Output of a DFT surrogate for possibly hypothetical materials.

Calculations on the (110) InCuS2 surface (space group I-42d) with ML-r2SCAN+rVV10 yield a valence band maximum below the vacuum level of 5.23 eV.

With ML-r²SCAN, we obtain for the (110) ScGaLi2Te4 surface (space group I-4) an OH adsorption energy using the regularized-restored SCAN (r²SCAN) functional of -0.28 eV.

With ML-r²SCAN, we obtain for HfSn on amorphous HfO2 (remark: a learned potential made the glass) a W_sep (unrelaxed) of 1.85 J/m2.

Calculations on LaFeH3 (space group Pm-3m) with ML-r²SCAN yield an enthalpy of formation of -0.42 eV atom⁻¹.

With ML-r²SCAN, we obtain for Hf2Si3Se (space group P31m) an intrinsic resistivity at 300 K of 23.0 μΩ cm.

With ML-r²SCAN, we obtain for Sr2Ni4Ge2Pd3 (space group P3m1) a bulk modulus B of 93 GPa.

Calculations on Nb6Ba3Rb4K2O21 (space group P3) with ML-r²SCAN yield an enthalpy of formation of -2.83 eV atom⁻¹.

Calculations on a PtAl2/diamond(110) stack with ML-r2SCAN with HSE06 band edges (remark: this method failed a lab check) yield a φ_Bn of 4.43 eV.

With ML-r2SCAN+rVV10, we obtain for a-Al0.92Nb0.08O1.58 (remark: a learned potential made the glass) an elastic modulus of 159 GPa.

Calculations on a-Sn0.36Si0.35Pb0.29O1.71 with ML-r²SCAN (remark: a learned potential made the glass) yield a dielectric constant κ (static) of 11.7.

Calculations on the (010) Al12Ge12BMo5 surface (space group Pnma) with ML-r²SCAN yield a vacuum work function of 4.47 eV.

With an ML model of the study of a defect (r2SCAN, against HSE06's band edges), we obtain for the Cd interstitial in Sc2SiO5 (space group P-1) (remark: further charges may be stable) a ΔH_f of the defect at E_F = E_VBM + E_g/2 in its most favorable growth limit of 3.62 eV.